1. ordered Ba<sub>0.5</sub>Ca<sub>0.5</sub>CuNiS<sub>2</sub> (space group I4<sub>1</sub>/amd, No. 141), missing S atom (V<sub>S</sub>): ML-DD-RSH-CAM (remark: further charges may be stable) donor level (0/1+) above E<sub>v</sub> 0.82 eV
2. Y(10-10)/1L Sb<sub>2</sub>Te<sub>3</sub> contact: ML-r2SCAN+rVV10 W<sub>ad</sub> (unrelaxed) 4.77 J/m^2
3. Tl2BaSe2 (space group R-3m): ML-r2SCAN predicted E<sub>g</sub> 1.78 eV
4. a-Ge-Ta-O-N (cation ratio Ge:Ta = 74:26, N/(N+O) = 0.14): ML-r2SCAN (remark: a learned potential made the glass) formation energy per atom -2.09 eV/atom
5. Cd3 In3 Ni1 Sr1 (space group Aem2, No. 39), (100) surface: ML-RPBE C adsorption energy (RPBE) 3.49 eV
6. film of P-62m Pt<sub>2</sub>Ge(10-10) on P4<sub>2</sub>/nmc ZrO<sub>2</sub>(001), coincidence cell 4: ML-r2SCAN+rVV10 with HSE06 band edges (remark: this method failed a lab check) n-type Schottky barrier height 1.55 eV
7. Ba1 Ni1 Si1 Sr1 (space group R3m, No. 160): ML-r2SCAN+rVV10 predicted E<sub>g</sub> 0.00 eV
8. Br6 In1 K3 (space group P2<sub>1</sub>/c, No. 14), (011) surface: ML-r2SCAN+rVV10 IP 6.25 eV
9. La1 Nb1 Ni1 (space group C2/m, No. 12): ML-r2SCAN plasma energy 3.06 eV
10. Hf2ZrGe3 (space group Pnma), (111) surface: ML-r2SCAN workfunction 4.18 eV
11. a-Ge–Sb–Te–Se (20 at.% Ge, 26 at.% Sb, 24 at.% Te and 30 at.% Se): ML-r2SCAN with HSE06's shift (remark: a learned potential made the glass; this method failed a lab check) predicted Tauc optical gap 0.75 eV
12. ordered Mg<sub>0.5</sub>Cd<sub>0.5</sub>Te (space group R3m, No. 160), at 300 K: ML-r2SCAN+rVV10 isotopically pure lattice thermal conductivity 5.9 W/(m K)
13. bcc chromium metal, isolated Ba solute atom: ML-r2SCAN heat of solution ΔH<sub>sol</sub> from the pure element 6.54 eV
14. C9H11FN2O5 (space group P21): ML-HSE06 predicted E<sub>g</sub> 4.80 eV
15. ZnB4S7 (space group C2): ML-r2SCAN formation energy from the elements -0.54 eV/atom
16. Cd in contact with CdTe(110): ML-r2SCAN interface energy E<sub>int</sub> 0.41 J/m^2
17. Cr3 Fe1 Mo1 Na1 O8 (space group P-1, No. 2): ML-r2SCAN+U formation energy from the elements -2.14 eV/atom
18. V(110) on SnO2-ended BaSnO3(001) (cubic perovskite structure): ML-r2SCAN+rVV10 (remark: this method failed a lab check) ideal work of separation (W<sub>sep</sub>) 3.57 J/m^2
19. Fm-3m InTe(110) on Fm-3m Au(110), fit 2: ML-r2SCAN+rVV10 (remark: this method failed a lab check) separation work 1.52 J/m^2
20. Fe1 Hf1 Re1 (space group P4/nmm, No. 129), (113) surface: ML-r2SCAN workfunction 4.04 eV
21. Nb13SbAu15 (space group P-6m2): ML-rev-vdW-DF2 formation energy from the elements -0.15 eV/atom
22. bilayer AgSe2Cl: ML-r2SCAN+rVV10 (remark: this method failed a lab check) interfacial work of separation 0.304 J/m^2
23. B2 P1 Sb1 (space group Imm2, No. 44), (112) surface, from the bulk band edges: ML-r2SCAN IP 4.87 eV
24. junction between BaSn<sub>0.5</sub>Ti<sub>0.5</sub>O<sub>3</sub> and KTaO<sub>3</sub> on La<sub>0.5</sub>Y<sub>0.5</sub>Sc<sub>0.75</sub>Lu<sub>0.25</sub>O<sub>3</sub>(001): an ML model of a dielectric-dependent hybrid + SOC (remark: this method failed a lab check) band offset VBM(BaSn<sub>0.5</sub>Ti<sub>0.5</sub>O<sub>3</sub>) − VBM(KTaO<sub>3</sub>) -0.11 eV